# Values estimated by a neural network for materials that may not exist (not simulated directly)

According to ML-DFT-r2SCAN, Sr4PdO6 (space group R-3c) has an electronic contribution to the dielectric constant of 4.63.